| Compound | Symmetry | Case | Theory | Remark | Result |
|---|---|---|---|---|---|
| VMoNi14 | P4/mmm | - | ML-r2SCAN | - | estimated energy band gap 0.0 eV |
| (100)-oriented NaMgCuBe surface | Pmn21 | - | ML-r2SCAN | - | electron work function 3.0 eV |
| non-crystalline Al2O3–SiO2–B2O3 (32.4 mol% Al2O3, 59.2 mol% SiO2, 8.5 mol% B2O3) | - | - | ML-r2SCAN+rVV10 | a learned potential made the glass | density 2.5 g/cc |
| film of Os(0001) on Sn-ended orthorhombic perovskite-type CaSnO3(010) | - | - | ML-r2SCAN+rVV10 with HSE06 band edges | - | E_c − E_F at the interface 1.5 eV |
| (210)-oriented SrPd4AlSi2 surface | P4/mmm | - | ML-r2SCAN | - | surface formation energy 1.2 J/m2 |
| Im-3m Nb(110) on R-3m Sr3P2O8(0001) | - | - | ML-r2SCAN+rVV10 | this method failed a lab check | interfacial work of separation 0.6 J/m2 |
| La2Pd2Te | P4/mbm | - | ML-r2SCAN+rVV10 | - | intraband plasma frequency 2.7 eV |
| ZnGeN2(010) with a Ta2C(01-11) overlayer | - | - | ML-r2SCAN+rVV10 with HSE06 band edges | this method failed a lab check | E_c − E_F at the interface 0.8 eV |
| Al0.6875Ga0.3125P0.625Sb0.375/Ga0.3125Al0.6875As heterojunction, pseudomorphic on GaAs(001) | - | - | ML-HSE06 + SOC | this method failed a lab check | CBO (Al0.6875Ga0.3125As relative to Al0.6875Ga0.3125P0.625Sb0.375) 0.1 eV |
| Lu15AlSiSn10Pd6 | P63mc | (21-30) surface | ML-r2SCAN | - | electron work function 3.8 eV |
| LaNiP | I41md | - | ML-r2SCAN | - | bulk modulus K 113 GPa |
| MgAu/Si(111), with segregated Sn | - | - | ML-r2SCAN with HSE06 band edges | this method failed a lab check | E_c − E_F at the interface 0.6 eV |